Calculated results with some random noise added

* alpha-Al₂O₃ [R3̄c, rhombohedral], La on the Al site: approximate HSE06 (+/0) level relative to the valence band maximum 0.63 eV
* monoclinic ZrO2 [P21/c], La on Zr's site next to a vacancy of O: approximate HSE06 E_bind ((La_Zr–V_O)⁻ formed from La_Zr⁻ + V_O⁰, isolated defects minus complex) 0.1 eV
* beta-Si₃N₄, Ge on the Si site adjacent to Mg on the Si site: approximate HSE06 (0/−) level relative to the valence band maximum 0.83 eV
* monoclinic HfO₂ [P2₁/c, monoclinic], N on the O site adjacent to N on the O site: approximate HSE06 E_bind ((N_O–N_O)²⁺ formed from N_O⁰ + N_O²⁺, isolated defects minus complex) 3.36 eV
* zinc-blende BN [F4̄3m, cubic], Fᵢ diffusion, singly negative: approximate HSE06 (remark: r2SCAN's barrier changed by -0.42 eV from the smaller supercell to the larger, so it may not be converged in the cell's size) 3D migration energy barrier Em 1.06 eV
* InGaZnO₄ [P2/m, monoclinic], Sn on the Ga site adjacent to a vacancy on the In sublattice, ordered alloy: approximate HSE06 (remark: Sn_Ga–v_In(-1) can rearrange into a lower defect; Sn_Ga–v_In(-2) can rearrange into a lower defect; Sn_Ga–v_In can rearrange into a lower defect) (−/2−) level relative to the valence band maximum 1.33 eV
* Ge [Fd-3m], F migration by the interstitial mechanism, diamond-cubic, charge -1: approximate HSE06 3D migration energy barrier Em 0.89 eV
* 4H-SiC, Be on the Si site adjacent to S on the C site: approximate HSE06 (+/0) level relative to the valence band maximum 0.19 eV
* low quartz (SiO₂), Ge on the Si site adjacent to the H interstitial: approximate HSE06 E_bind ((Ge_Si–Hᵢ)⁺ formed from Ge_Si⁰ + Hᵢ⁺, isolated defects minus complex) -0.35 eV
* rhombohedral LaAlO3 [R-3c], N on O's site next to Sr on La's site: approximate HSE06 (−/2−) level relative to the valence band maximum 2.44 eV
* HfZrO4 [Pc], La on Hf's site next to Y on Hf's site, an ordered alloy: approximate HSE06 (remark: the host may rearrange around La_Hf–Y_Hf(+2); the host may rearrange around La_Hf(+1); the host may rearrange around Y_Hf(+1)) E_bind ((La_Hf–Y_Hf)²⁺ formed from La_Hf⁺ + Y_Hf⁺, isolated defects minus complex) 0.85 eV
* bixbyite In2O3 [Ia-3], vacancy of O next to a vacancy of O: approximate HSE06 E_bind (neutral pair from neutral constituents, isolated defects minus complex) 0.73 eV
* anatase TiO2 [I41/amd], F on O's site next to Nb on Ti's site: approximate HSE06 E_bind (Fermi level in the middle of the gap, isolated defects minus complex) -0.59 eV
* wurtzite GaN [P6₃mc, hexagonal], In on the Ga site adjacent to a Ga self-interstitial: approximate HSE06 (3+/+) level relative to the valence band maximum 2.05 eV
* C [Fd3̄m, cubic], N substitutional adjacent to a N substitutional: approximate HSE06 E_bind ((N_C–N_C)⁰ formed from N_C⁰ + N_C⁰, isolated defects minus complex) 3.93 eV
* β-Ga₂O₃, In on the Ga site adjacent to a Ga self-interstitial: approximate HSE06 E_bind ((In_Ga–Gaᵢ)⁺ formed from In_Ga⁰ + Gaᵢ⁺, isolated defects minus complex) 0.63 eV